{"formula": "TiVMn2Co2Ge2", "sg": "P-4m2", "xc": "ML-r2SCAN", "predicted Eg [eV]": 0.0}
{"formula": "copper magnesium molybdenum nitride (CuMgMo₂N₃)", "sg": "P2/m", "xc": "ML-PBEsol", "predicted Eg [eV]": 0.0}